Every entry in this file is a machine-learned estimate of what the listed functional would return, not a calculated or measured result. Some random noise has been added.

Surrogate r2SCAN+rVV10 predicts the film-substrate work of separation (including relaxation, with the impurity remaining on the surface where it is more stable) for the W(110)/rutile-type IrO2(100) interface after the addition of 2.4e14 S atoms per square centimetre (remark: this method has passed no lab check, and failed one on pairs that react) to be 3.5 J/m².
The surrogate r2SCAN+rVV10 number for the relaxed work of separation (impurity left on the energetically preferred surface) of an interface holding 5.6 atoms/nm² of B between Ir(111) and B-ended VB2(0001) (aluminium diboride structure) (remark: this method has passed no lab check, and failed one on pairs that react) is 4.18 J/m2.
Using surrogate r2SCAN+rVV10, we find that the interfacial work of separation (both surfaces relaxed, impurity retained by the one that binds it more strongly) for Pt3Sn(111) bonded to litharge-type PbO(001) with Mn at 0.29 monolayer coverage in between (remark: this method failed a lab check: a work of adhesion's change between two substrates) is 1.2 J/m².
Surrogate r2SCAN+rVV10 puts the relaxed separation work (lower of the values for leaving the impurity on the film or on the substrate) for CuPd(110) on Hf-ended orthorhombic perovskite-type SrHfO3(101) with C at a coverage of 2/3 ML between them (remark: this method failed a lab check: a work of adhesion's change between two substrates) at 1.1 J/m2.
For reference, the surrogate r2SCAN relaxed separation energy per unit area for an overlayer of Zn(0001) on MoSi2(110) (molybdenum disilicide structure) with a sheet density of 1.4e15 Ti atoms per cm² at the buried interface (remark: not checked against measurements) is 2.9 J/m².
Within the surrogate r2SCAN approximation, the relaxed adhesion energy (work per area to split the interface, minimized over which surface keeps the impurity) for the Ta(110)-on-SrF2(111) (fluorite structure) interface carrying 2/3 ML of Cl (remark: not checked against measurements) takes the value about 0.20 J/m².
